According to ML-r²SCAN, Hg2InPt2 in P2_1/m has a ΔH_f (incl. SOC) of -0.22 eV per atom.

At the ML-r²SCAN level, RhIn4Mn3Ba2 in P-4m2 shows a ΔH_f (incl. SOC) of -0.32 eV per atom.

According to ML-r²SCAN, Au2PrIn4 in C2/m has a ΔH_f (incl. SOC) of -0.51 eV per atom.

According to ML-r²SCAN, Zr2U4InSe2N3O4 in C2/c has a ΔH_f (incl. SOC) of -2.32 eV per atom.